Ga₂Sc₅Sn₂ in Cmce, No. 64; ML-DFT-r2SCAN; ΔHf: -0.69 eV atom⁻¹
In₃La₃Pt₂Rh in P-62m, No. 189; ML-DFT-r2SCAN; ΔHf: -1.00 eV atom⁻¹